Task: estimate the ML-r2SCAN+rVV10 result for Y5Ge3(0001) deposited on FeCo(110), fit 2 (remark: this method failed a lab check).
Answer: work of separation 2.91 J/m²

Q: What does ML-r2SCAN+rVV10 give for C2/m BaBiO3(10-1) on Ia-3 Sc2O3(110) (remark: this method failed a lab check)?
A: The work of separation is 1.47 J/m².

Q: What does ML-r2SCAN+rVV10 give for Pd2Si(11-21) deposited on Ta2Ni(110) (remark: this method failed a lab check)?
A: The work of separation is 4.48 J/m².

Q: What does ML-r2SCAN+rVV10 give for RbAu(110) deposited on ZnSe(110) (remark: this method failed a lab check)?
A: The work of separation is 0.61 J/m².

Task: estimate the ML-r2SCAN+rVV10 result for Pnma IrGe(001) on Pmn21 Cu3AsS4(010) (remark: this method failed a lab check).
Answer: work of separation 1.40 J/m²

Q: What does ML-r2SCAN+rVV10 give for Zr9S2(001) deposited on Ru(0001), fit 3 (remark: this method failed a lab check)?
A: The work of separation is 4.55 J/m².

Task: estimate the ML-r2SCAN+rVV10 result for Pmmn Cu3Sn(001) on P4132 Mo3Al2C(100) (remark: this method failed a lab check).
Answer: work of separation 2.86 J/m²

Q: What does ML-r2SCAN+rVV10 give for Cu3Ge(001) deposited on CdTe(111)B (remark: this method failed a lab check)?
A: The work of separation is 0.90 J/m².

Task: estimate the ML-r2SCAN+rVV10 result for R3m GeTe(11-20) on Aem2 Bi2TeO5(100) (remark: this method failed a lab check).
Answer: work of separation 0.38 J/m²

Q: What does ML-r2SCAN+rVV10 give for K3Sb(0001) deposited on AlN(11-20) (remark: this method failed a lab check)?
A: The work of separation is 0.46 J/m².

Q: What does ML-r2SCAN+rVV10 give for Ca2SiO4(110) deposited on SrTiO3(100) (remark: this method failed a lab check)?
A: The work of separation is 1.38 J/m².

Q: What does ML-r2SCAN+rVV10 give for AlB2-type YSi2(11-20) deposited on HfSe3(001) (remark: this method failed a lab check)?
A: The work of separation is 0.70 J/m².

Task: estimate the ML-r2SCAN+rVV10 result for BiOF(001) deposited on CaTe(100) (remark: this method failed a lab check).
Answer: work of separation 0.53 J/m²

Q: What does ML-r2SCAN+rVV10 give for Ti8C5(0001) deposited on Ba2PdF6(111) (remark: this method failed a lab check)?
A: The work of separation is 3.36 J/m².

Task: estimate the ML-r2SCAN+rVV10 result for Sn(100) deposited on Hf2Ge(211) (remark: this method failed a lab check).
Answer: work of separation 2.17 J/m²

Q: What does ML-r2SCAN+rVV10 give for CaAg(001) deposited on TiW(111) [bcc (111)] (remark: this method failed a lab check)?
A: The work of separation is 2.60 J/m².

Task: estimate the ML-r2SCAN+rVV10 result for F-43m ZnS(100) on Fd-3m Si(100), fit 2 (remark: this method failed a lab check).
Answer: work of separation 1.79 J/m²

Task: estimate the ML-r2SCAN+rVV10 result for WSi2(001) deposited on KNbO3(100), fit 2 (remark: this method failed a lab check).
Answer: work of separation 0.73 J/m²

Task: estimate the ML-r2SCAN+rVV10 result for Cmcm CaTi2O4(001) on P42/mnm GeO2(100) (remark: this method failed a lab check).
Answer: work of separation 2.26 J/m²

Q: What does ML-r2SCAN+rVV10 give for Fm-3m SnTe(100) on Fdd2 Ba3P4(010) (remark: this method failed a lab check)?
A: The work of separation is 0.67 J/m².

Q: What does ML-r2SCAN+rVV10 give for Ir(111) deposited on InSe(0001) (P63/mmc) (remark: this method failed a lab check)?
A: The work of separation is 0.92 J/m².

Q: What does ML-r2SCAN+rVV10 give for AuSn(0001) deposited on FeNi3(100) (remark: this method failed a lab check)?
A: The work of separation is 3.09 J/m².

Q: What does ML-r2SCAN+rVV10 give for Pm-3m KMnF3(100) on P63mc InN(11-20), fit 2 (remark: this method failed a lab check)?
A: The work of separation is 1.45 J/m².

Q: What does ML-r2SCAN+rVV10 give for LaCd(100) deposited on BaSnO3(100) (remark: this method failed a lab check)?
A: The work of separation is 3.83 J/m².